Learned estimates of DFT results for materials that may not exist.

| Crystal | Symmetry | Theory | Effective mass of a hole (m*_h) [m0] |
|---|---|---|---|
| PtSi3S8 | No. 217 | ML-r2SCAN+rVV10 | 2.59 |